formula, space group, case, method, remark, result
Ni4Au2Ga7, "C2/m, monoclinic", (100) slab, ML-r2SCAN, -, work function 4.56 eV
BiOBr monolayer contacted by ZrC (100), -, -, ML-r2SCAN+rVV10, -, unrelaxed work of separation 0.38 J/m²
Sc4Ru3Ga, R-3m, -, ML-r2SCAN, -, shear modulus 57 GPa
TiN (001)/zircon-structured HfSiO4 (100) interface, -, -, ML-r2SCAN+rVV10, this method failed a lab check, work of separation 0.78 J/m²
"hexagonal K3As (0001)/tetragonal CuInSe2 (101) heterostructure, coincidence cell 2", -, -, ML-r2SCAN+rVV10 with HSE06 band edges, -, valence offset (film less substrate) 0.61 eV
Pmmn Cu3Sn(001) on Pnma TaVO5(100), -, -, ML-r2SCAN+rVV10 with HSE06 band edges, this method failed a lab check, electron barrier 0.03 eV
Na4ScRh3O8, "R-3m, rhombohedral", (0001) slab, ML-r2SCAN, -, surface energy 1.16 J/m2
PtS2 monolayer contacted by Fe (110), -, -, ML-r2SCAN+rVV10, -, unrelaxed work of separation 2.03 J/m²
SrAl2ThO6, "P4/nbm, tetragonal", -, ML-r2SCAN, -, predicted band gap 4.74 eV
MgIn on Ga2AsSb(110), -, -, ML-r2SCAN, -, interface energy 0.26 J/m²
Ca3RuO5, P-1, (112) surface, ML-r2SCAN+rVV10, -, surface energy 1.28 J/m2
film of Hf2Ga3 on diamond (111), -, -, ML-r2SCAN with HSE06 band edges, this method failed a lab check, electron barrier 4.02 eV
amorphous Si72La28 oxynitride with 22% N, -, -, ML-r2SCAN+rVV10, a learned potential made the glass, density 3.86 g/cm³
Pd5PtAl2, "Cmm2, orthorhombic", -, ML-r2SCAN, -, formation energy -0.66 eV/atom
Ti3SnPt4O2, "P6/mmm, hexagonal", -, ML-r2SCAN, -, plasma frequency 3.31 eV
a-Si18.6Y13.9Ti7.1O36.2N24.1, -, -, ML-r2SCAN+rVV10, a learned potential made the glass, formation energy -2.60 eV/atom